Machine-learning estimates for real and hypothetical materials (not first-principles results).

Sb2TeS2 (space group R3m, no. 160), Te antisite on the Sb site, growth conditions giving the lowest defect formation energy by ML-r²SCAN+rVV10 with HSE06 band edges (remark: further charges may be stable) -> formation energy with Fermi level at valence band top (charge 0) 0.89 eV
TiCr3As3 (space group C2/m, no. 12) by ML-r²SCAN+rVV10 -> magnetisation 0.006 T
Mn6ZnFe3Si8Au2 (space group C2/m, no. 12) by ML-r²SCAN -> largest atomic moment 3.08 μB
Na3LiGeS4 (space group P1, no. 1) by ML-r²SCAN -> bulk over shear modulus 2.01
AgAlTeSe (space group Cc, no. 9) by ML-r²SCAN -> elastic constant (C13) 43 GPa
CrCu6Au (space group P4/mmm, no. 123) by ML-r²SCAN -> volume 12.6 Å³/atom
PbLaCuSe3 (space group Cmcm) by ML-r²SCAN+rVV10 -> estimated least direct gap 1.64 eV
RbHTeOF4 (space group C2/c, no. 15) by ML-r²SCAN -> estimated gap slope with log volume 0.09 eV